Rough figures, taken from calculations and perturbed at random

* W [Im-3m], vanadium migration by the vacancy mechanism, bcc, on W's site, paired with a vacancy of W: approximate r2SCAN migration barrier in all three dimensions 1.57 eV
* 3C-SiC, vacancy-assisted diffusion of substitutional N on Si sites, charge state +1, unpaired electrons: 2: approximate r2SCAN (remark: In r2SCAN a form with the empty site further from the guest, or the host further rearranged, lies up to 0.4 eV below the lowest compact form; In r2SCAN the search met a form with two or more host atoms on other elements' sites, 6.0 eV under the path's top; The r2SCAN search in 128 sites also met a path whose top is at only about 4.5 eV) migration barrier in all three dimensions 5.79 eV
* anatase TiO2, La_i migration, charge state +3: approximate r2SCAN migration energy barrier Em parallel to the (0 0 1) plane 1.62 eV
* Si, interstitial vanadium diffusion, charge state +2, unpaired electrons: 3: approximate r2SCAN migration barrier in all three dimensions 1.4 eV